# Properties predicted by machine learning for real and hypothetical materials (not calculations)

Within ML-r2SCAN+rVV10, AgMgAlTe$_3$ in P4/n, tetragonal (remark: without LO-TO splitting) is found to have a highest-frequency Γ mode without LO–TO splitting of 371 cm⁻¹. ordered K$_{1.5}$Na$_{0.5}$PaSe$_3$ in C2/m, monoclinic was studied in ML-r2SCAN+rVV10 (remark: without LO-TO splitting), where its highest-frequency Γ mode without LO–TO splitting equals 203 cm⁻¹. La3FeO6 in Cmc21 was studied in ML-r2SCAN+U (remark: without LO-TO splitting), where its highest-frequency Γ mode without LO–TO splitting equals 626 cm⁻¹. HfSi2O6 in P42/mnm was studied in ML-r²SCAN (remark: without LO-TO splitting), where its highest-frequency Γ mode without LO–TO splitting equals 897 cm⁻¹. Within ML-r²SCAN, Ba$_2$SrTiSnO$_7$ in I4mm, tetragonal (remark: without LO-TO splitting) is found to have a highest-frequency Γ mode without LO–TO splitting of 726 cm⁻¹. CuAlTi$_2$O$_6$ in C2/m, monoclinic was studied in ML-r²SCAN (remark: without LO-TO splitting), where its highest-frequency Γ mode without LO–TO splitting equals 801 cm⁻¹. Within ML-r2SCAN+rVV10, K$_4$Na$_7$Cu$_7$SiSe$_{18}$ in P2$_1$/c, monoclinic (remark: without LO-TO splitting) is found to have a highest-frequency Γ mode without LO–TO splitting of 395 cm⁻¹. Within ML-r²SCAN, MgMnB$_{24}$C$_4$ in Imm2, orthorhombic (remark: without LO-TO splitting) is found to have a highest-frequency Γ mode without LO–TO splitting of 1269 cm⁻¹. Sm$_2$(SO$_4$)$_3$ in C2/c, monoclinic was studied in ML-r²SCAN (remark: without LO-TO splitting), where its highest-frequency Γ mode without LO–TO splitting equals 1279 cm⁻¹. Within ML-r²SCAN, Cs$_2$Mo$_3$O$_9$(SeO$_3$) in P6$_3$, hexagonal (remark: without LO-TO splitting) is found to have a highest-frequency Γ mode without LO–TO splitting of 979 cm⁻¹. Within ML-r²SCAN, Y$_2$Cu$_{16}$Zn in R3m, rhombohedral (remark: without LO-TO splitting) is found to have a highest-frequency Γ mode without LO–TO splitting of 294 cm⁻¹. Fe$_2$O$_2$(SO$_4$) in C2/c, monoclinic was studied in ML-r²SCAN (remark: without LO-TO splitting), where its highest-frequency Γ mode without LO–TO splitting equals 1156 cm⁻¹. Na(C$_2$H$_5$O$_2$Br)(BrO$_3$) in Cc, monoclinic was studied in ML-r²SCAN (remark: without LO-TO splitting), where its highest-frequency Γ mode without LO–TO splitting equals 3547 cm⁻¹. Within ML-r²SCAN, ZrB$_2$ in P6/mmm, hexagonal (remark: without LO-TO splitting) is found to have a highest-frequency Γ mode without LO–TO splitting of 787 cm⁻¹. Within ML-r2SCAN+U+rVV10, V(NO3)2·2H2O in P21/c (remark: without LO-TO splitting) is found to have a highest-frequency Γ mode without LO–TO splitting of 3690 cm⁻¹. Within ML-r2SCAN+U, BaCu2TeS in P-1 (remark: without LO-TO splitting) is found to have a highest-frequency Γ mode without LO–TO splitting of 286 cm⁻¹. AlPbPO$_6$ in P312, trigonal was studied in ML-r²SCAN (remark: without LO-TO splitting), where its highest-frequency Γ mode without LO–TO splitting equals 821 cm⁻¹. Within ML-r²SCAN, Ca$_2$Y$_2$ZnFe$_2$Ir$_2$S$_{12}$ in C2/m, monoclinic (remark: without LO-TO splitting) is found to have a highest-frequency Γ mode without LO–TO splitting of 384 cm⁻¹. Within ML-r²SCAN, CaYCu$_2$S$_2$ in P2$_1$/c, monoclinic (remark: without LO-TO splitting) is found to have a highest-frequency Γ mode without LO–TO splitting of 299 cm⁻¹. Mg$_6$TiO$_8$ in Fm$\bar{3}$m, cubic was studied in ML-HSE06 (remark: without LO-TO splitting), where its highest-frequency Γ mode without LO–TO splitting equals 665 cm⁻¹. Within ML-r2SCAN+U, Sr$_2$ScAl$_3$O$_8$ in P2$_1$, monoclinic (remark: without LO-TO splitting) is found to have a highest-frequency Γ mode without LO–TO splitting of 891 cm⁻¹. Cs$_2$Cd(PtO$_3$)$_2$ in R$\bar{3}$m, rhombohedral was studied in ML-r²SCAN (remark: without LO-TO splitting), where its highest-frequency Γ mode without LO–TO splitting equals 599 cm⁻¹. Within ML-HSEsol, Tl2Te5 in I4/m (remark: without LO-TO splitting) is found to have a highest-frequency Γ mode without LO–TO splitting of 153 cm⁻¹. RhSF in C2/m, monoclinic was studied in ML-r2SCAN+rVV10 (remark: without LO-TO splitting), where its highest-frequency Γ mode without LO–TO splitting equals 446 cm⁻¹. Within ML-r2SCAN+U, Mn$_2$V$_2$Te$_3$S$_3$O$_{24}$ in R3c, rhombohedral (remark: without LO-TO splitting) is found to have a highest-frequency Γ mode without LO–TO splitting of 1197 cm⁻¹. Within ML-r²SCAN, Hf$_{19}$Al$_{10}$N$_8$ in P6$_3$/mmc, hexagonal (remark: without LO-TO splitting) is found to have a highest-frequency Γ mode without LO–TO splitting of 591 cm⁻¹. Within ML-r²SCAN, PbReO$_3$ in Imma, orthorhombic (remark: without LO-TO splitting) is found to have a highest-frequency Γ mode without LO–TO splitting of 732 cm⁻¹. Ra$_4$Zr$_3$S$_{10}$ in I4/m, tetragonal was studied in ML-r2SCAN+rVV10 (remark: without LO-TO splitting), where its highest-frequency Γ mode without LO–TO splitting equals 407 cm⁻¹. Ni3Ru in Pm was studied in ML-r²SCAN (remark: without LO-TO splitting), where its highest-frequency Γ mode without LO–TO splitting equals 287 cm⁻¹. Within ML-r²SCAN, ordered Ca$_3$Sc$_{0.5}$Ga$_{0.5}$N$_3$ in P2$_1$, monoclinic (remark: without LO-TO splitting) is found to have a highest-frequency Γ mode without LO–TO splitting of 647 cm⁻¹. Within ML-HSE06, Na$_2$Zr$_{12}$O$_{25}$ in P1, triclinic (remark: without LO-TO splitting) is found to have a highest-frequency Γ mode without LO–TO splitting of 832 cm⁻¹. Within ML-r²SCAN, Cu$_2$Ge$_3$O$_8$ in C2/m, monoclinic (remark: without LO-TO splitting) is found to have a highest-frequency Γ mode without LO–TO splitting of 735 cm⁻¹.